Surrogate-model predictions

At the ML-estimated HSE06 level, a complex of substitutional Mg on the C sublattice and a Mn_i interstitial in 4H-SiC shows a binding energy for Mg_C(-2) + Mn_i(+1) → Mg_C–Mn_i(-1) of 2.13 eV.